# Properties predicted by machine learning for possibly hypothetical materials (not first-principles results)

compound, symmetry, functional, result
GePt2Sc4Se14Zn2, #4, ML-r2SCAN and r2SCAN+rVV10, electronic dielectric constant 9.5
NiPd3O8, R3, ML-HSE, electronic dielectric constant 10.3
O10RbSi2Sn2Y, #5, ML-HSE, electronic dielectric constant 3.01
CsRbPAu, P-1, ML-r²SCAN, ion-clamped dielectric constant (r²SCAN) 6.14